Values estimated by a neural network:

Within ML-HSE06 + SOC, a Si$_{0.125}$Ge$_{0.875}$/Si$_{0.75}$Ge$_{0.21875}$Sn$_{0.03125}$ heterostructure, coherently strained to (001)-oriented Si$_{0.5}$Ge$_{0.5}$ (remark: this method failed a lab check) is found to have a hole barrier from the first layer into the second of 0.5 eV.
Within ML-r2SCAN, TaNb3Ni4Ir2 (C2/c) is found to have a formation energy of -0.4 eV per atom.
Pnma Sr3GeO(010) on F-43m AlP(100) was studied in ML-r2SCAN+rVV10 with HSE06 band edges, where its valence offset (film less substrate) equals 1.8 eV.
N on O's site in Ca3ZrSi2O9 (P21/c) was studied in ML-DD-RSH-CAM (remark: further charges may be stable), where its transition level above valence band (0/-1) equals 3.6 eV.
a PbTiO$_{3}$/Ba$_{0.5}$Ca$_{0.5}$SnO$_{3}$ heterostructure, coherently strained to (001)-oriented PbSnO$_{3}$ was studied in an ML model of a dielectric-dependent hybrid + SOC (remark: this method failed a lab check), where its electron barrier from the first layer into the second equals -0.1 eV.
TiNi deposited on c-BN(110) was studied in ML-r2SCAN with HSE06 band edges (remark: this method failed a lab check), where its electron barrier equals 3.2 eV.
Within ML-r2SCAN, the (010) surface of BaSrScGaGeO$_{3}$ (Pbcm, no. 57) is found to have a work function of 1.7 eV.
Within ML-r2SCAN, Dy$_{2}$O$_{2}$Se (P-3m1, no. 164) is found to have a mean electron effective mass of 0.6 electron masses.
Within ML-r2SCAN, BaScMg$_{4}$ (F-43m, no. 216) is found to have a formation energy of 0.0 eV per atom.
CaO(100) on a rhombohedral InSe(0001) substrate was studied in ML-r2SCAN+rVV10 (remark: this method failed a lab check), where its work of separation equals 0.3 J/m².
Within ML-r2SCAN, Zn$_{4}$TeO$_{7}$ (Cmcm, no. 63) (remark: without LO-TO splitting) is found to have a highest zone-center phonon frequency of 751 cm⁻¹.
Within an ML model of the study of adsorption in HSE06+D4 (starting from r2SCAN+rVV10's structures), the (11-20) surface of WAuP (P-62m, no. 189) is found to have an adsorption energy of O by HSE06+D4 of -0.8 eV.